{"formula": "Cr2YKO8", "sg": "P212121, no. 19", "xc": "ML-r2SCAN", "mean electron effective mass [electron masses]": 7}
{"formula": "EuAg2O2", "sg": "I41/amd", "xc": "ML-r2SCAN", "remark": "without LO-TO splitting", "highest zone-center phonon frequency [cm⁻¹]": 531}
{"formula": "BaSiGe4B12O26", "sg": "C2/c, no. 15", "case": "(001) facet, from the bulk band edges", "xc": "ML-HSE06", "ionization potential [eV]": 7.2}
{"formula": "OsSb2 (110) [Pnnm] deposited on Ag3AsS3 (11-20) [R3c]", "xc": "ML-r2SCAN+rVV10", "remark": "this method failed a lab check", "work of separation [J/m²]": 0.9}
{"formula": "Ti5Ca3Ba2Br30", "sg": "C2, no. 5", "xc": "ML-HSE06", "estimated band gap [eV]": 2.6}
{"formula": "Hf8La4Ca3Ba9O36", "sg": "Cm, no. 8", "case": "oxygen diffusion via vacancies, path: the easiest", "xc": "ML-r2SCAN on a learned potential's paths", "migration barrier [eV]": 0.9}
{"formula": "Nb3Ga/Si (110) stack, with interfacial Sb", "xc": "ML-r2SCAN with HSE06 band edges", "remark": "this method failed a lab check", "electron barrier [eV]": 0.3}
{"formula": "a-Ge14Te62Se24", "xc": "ML-r2SCAN+rVV10", "remark": "a learned potential made the glass", "formation energy [eV/atom]": 0.0}
{"formula": "CaIr2P2 (0001) [P3221] covered by Mo (111) [Im-3m]", "xc": "ML-r2SCAN+rVV10 with HSE06 band edges", "remark": "this method failed a lab check", "electron barrier [eV]": 0.4}
{"formula": "interface between CuZn (110) and Ta2O5 (110) (B-type pentoxide structure)", "xc": "ML-r2SCAN+rVV10", "remark": "this method failed a lab check", "work of separation [J/m²]": 0.9}
{"formula": "Sc3YS6", "sg": "P21/m, no. 11", "case": "(20-1) facet", "xc": "ML-r2SCAN+rVV10", "ionization potential [eV]": 6.3}
{"formula": "K2Te4As2WAu2", "sg": "I-42m, no. 121", "xc": "ML-r2SCAN and r2SCAN+rVV10", "electronic permittivity": 11}
{"formula": "Mo2Ca2SrBa3O12", "sg": "P-4m2, no. 115", "xc": "ML-r2SCAN", "remark": "without LO-TO splitting", "highest zone-center phonon frequency [cm⁻¹]": 815}
{"formula": "KPrMo2O8", "sg": "P-1, no. 2", "xc": "ML-r2SCAN", "static dielectric constant": 10}
{"formula": "monolayer ZrS3 on TaC(100)", "xc": "ML-r2SCAN+rVV10", "unrelaxed work of separation [J/m²]": 0.8}
{"formula": "a-C60H16Ga24 (ρ = 2.053 g/cm³)", "xc": "ML-r2SCAN+rVV10", "remark": "a learned potential made the glass", "formation energy [eV/atom]": 0.3}